## Mg2ThSi8O20 (I422)
ML-r2SCAN results
square of the largest thickness-shear coupling factor k: 0.0 %

## Al3O4(OH) (C2)
ML-r2SCAN and HSE06 results
square of the largest thickness-shear coupling factor k: 0.9 %

## Mg2ZnGeSe4 (I-4, #82)
ML-r2SCAN results
square of the largest thickness-shear coupling factor k: 3.7 %

## Ba2SnSi8O20 (I422, #97)
ML-r2SCAN results
square of the largest thickness-shear coupling factor k: 0.3 %